# ML estimates (not simulated directly)

ML-r2SCAN+D3 gives a-Ga<sub>19</sub>Ge<sub>78</sub>Si<sub>3</sub> (at.%) (remark: a learned potential made the glass) an estimated gap without tail states of 1.44 eV.
ML-r2SCAN+rVV10 predicts that PbSm6S10 [R-3m] has a m<sub>e</sub>* of 0.94 m_0.
ML-r2SCAN meta-GGA gives SrMgZn<sub>2</sub> [P6<sub>3</sub>/mmc, hexagonal] an enthalpy of formation of -0.18 eV per atom.
ML-r2SCAN meta-GGA gives NbCoIr [Cm, monoclinic] a modulus of rigidity of 104 GPa.
ML-r2SCAN with HSE06 band edges predicts that interstitial H in Mg3ScN3 [P4/mmm] (in the growth that favours it most) (remark: further charges may be stable) has a defect formation energy E^f for a mid-gap Fermi level of 0.08 eV.
an ML model of a dielectric-dependent hybrid with spin–orbit coupling gives β-(Al<sub>0.75</sub>Ga<sub>0.25</sub>)<sub>2</sub>O<sub>3</sub>/β-Al<sub>0.5</sub>In<sub>0.25</sub>Ga<sub>1.25</sub>O<sub>3</sub> on a (001) β-Ga<sub>2</sub>O<sub>3</sub> substrate (remark: this method failed a lab check) a barrier height for electrons going from β-Al<sub>1.5</sub>Ga<sub>0.5</sub>O<sub>3</sub> to β-Al<sub>0.5</sub>In<sub>0.25</sub>Ga<sub>1.25</sub>O<sub>3</sub> of -1.07 eV.
ML-r2SCAN+rVV10 predicts that 1T'-MoTe<sub>2</sub>(001) on top of tetragonal InGaAs<sub>2</sub>(001) [zincblende (100)] (remark: this method failed a lab check) has a work per unit area to separate the interface into two free surfaces of 0.37 J/m2.
ML-r2SCAN meta-GGA predicts that the (21-31) surface of Sc2Zr3Si3 [P63/mcm] has a work function of 3.60 eV.